| compound | symmetry | case | theory | remark | result |
|---|---|---|---|---|---|
| P63/mmc Tm(10-10) on F-43m VFeSb(110) | - | - | ML-r²SCAN+rVV10 with HSE06 band edges | this method failed a lab check; 4f levels left out | hole Schottky barrier 0.76 eV |
| Y3Pt4Al2 | No. 123 | - | ML-r2SCAN meta-GGA | - | ε2 at 2 eV excluding the intraband (Drude) term 13.8 |
| ordered Zr0.125Ti0.875S3 | No. 26 | - | ML-r²SCAN+rVV10 | - | lower limit of lattice thermal conductivity 0.808 W/(m·K) |
| V4AuMgC2 | No. 187 | - | ML-r2SCAN meta-GGA | - | Fermi-level density of states 0.568 per eV per atom |
| BaH2 | No. 136 | - | ML-r²SCAN + spin-orbit coupling | - | spin-splitting coefficient αVB 0.0000 eV Å |
| Sr6Te3Se2O | No. 12 | at 300 K | ML-r²SCAN+rVV10 | - | lattice component of thermal conductivity (κl) 2.83 W/(m·K) |
| Cs3SnGeS7 | No. 2 | - | ML-r²SCAN+rVV10 shifted to the HSE06 gap | - | n(589 nm) 2.17 |
| CdInPSe | No. 160 | - | ML-r²SCAN and r²SCAN+rVV10 | - | optical anisotropy Δn 0.044 |